the (1 0 0) Eu$_6$Tl$_2$Cu$_4$O$_{11}$ surface [Pm$\bar{3}$m, no. 221] was studied in ML-DFT (r2SCAN), where its adsorption energy of O by r2SCAN equals 1.48 eV.